A fitted model's guesses

ML-r2SCAN+rVV10 run on Y4Ge3 (R-3m) finished: mean imaginary part of the interband dielectric function from 800 to 2500 nm = 22
ML-r2SCAN+U run on Ca2VO(HfO4)2 (111) surface (I4cm), from the bulk band edges finished: electron affinity = 5.3 eV
ML-r2SCAN with spin–orbit coupling run on Tl2Cu2S3 (Pnma) finished: electronic band gap at the r2SCAN+SOC level = 0.2 eV
ML-DFT-r2SCAN run on CaNi6Al4 (P-6m2) finished: imaginary part of the interband dielectric function at 5 eV = 6.3
ML-DFT-r2SCAN run on NiGaNbO5 (C2/c) finished: single-crystal elastic constant C12 = 103 GPa
ML-DFT-r2SCAN run on Ag6Al (I4/mmm) finished: R(633 nm) = 87 %
ML-DFT-r2SCAN run on K2PbNb6Cl18 (R-3) finished: single-crystal elastic constant C12 = 16 GPa
ML-r2SCAN with spin–orbit coupling run on Gd2H2ICl3 (P3m1) finished: coefficient α of the SOC-induced valence-band spin splitting = 0.187 eV Å